Estimated by a model fitted to DFT

| formula | symmetry | case | theory | binding energy (positive if they attract) (between neutral defects) [eV] |
|---|---|---|---|---|
| bixbyite In2O3 | Ia-3 | Ca on In's site next to interstitial F | estimated HSE06 hybrid DFT | 0.84 |